Estimates, from a fitted model

Columns: ML-estimated fundamental band gap [eV]; ML-estimated enthalpy of formation [eV/at.]; ML-estimated volume per atom [Å³]; ML-estimated Debye temperature θ_D [K]; ML-estimated Vickers hardness H_V [gigapascals]
Cd0.1Ga0.9Sb0.8Te0.2 0.84 -0.26 28.9 241 3.63
BiCuS0.6Se0.4O 0.94 -0.76 16.70 264 1.71
SnCu2GeS4 1.78 -0.43 20.4 296 3.10
Ag2Tb0.2Bi0.8I5 1.78 -0.47 36.6 110 0.70
Na0.2Cs0.8HgSbSe3 1.68 -0.57 31.5 128 0.84
Cs2SnBr1.5I4.5 1.43 -1.16 42.5 102 0.63
RbNb4GaSbSe12 0.85 -0.84 25.8 196 3.04
Al0.99Ga0.01SiSe3 2.61 -0.78 23.2 229 2.65
Bi4F3BrO4 3.21 -1.73 16.14 209 1.92
SAgGeSi 1.27 -0.20 20.2 257 2.40
K2Zn0.85Ba0.15Se2 3.12 -1.30 30.5 196 0.86
AgIn0.98Al0.02Te2 1.03 -0.30 32.8 157 1.28
LuYb0.9Mn0.1O3 3.83 -3.76 13.18 390 10.4
Cs2AgBi0.7Sb0.3Br6 2.14 -1.25 36.1 138 0.74
SiTe2Se6 1.39 -0.16 28.4 161 1.15
AlN0.8As0.2 3.56 -1.32 12.34 716 12.6
cubic Zn0.47Cd0.53Te (No. 216) 1.81 -0.53 30.7 184 0.88
Ba5In4Sb4.8Pb0.2 0.30 -0.81 35.4 165 1.86
cubic Cs2F6Se (No. 225) 5.04 -2.34 20.7 147 0.96
BaBe2Se3 3.37 -1.40 22.5 291 2.90
trigonal Mn0.02Hf0.98Se2 (No. 164) 1.23 -1.46 24.9 191 1.81
La0.1In0.9As 0.53 -0.38 27.4 236 3.80
Cu2GeSe1.6S1.4 1.29 -0.33 20.1 273 3.09
V0.95Mg0.05O2 0.73 -2.51 10.73 567 9.3